Estimated by a model fitted to DFT

At the ML-HSE06 level, Co in interstitial configuration carrying total charge 0 in bixbyite Y2O3 shows an energy barrier for diffusion (excluding formation) of 0.88 eV.
According to ML-predicted r2SCAN, interstitial Mn [+3] in 4H-SiC has a long-range migration barrier of 2.88 eV.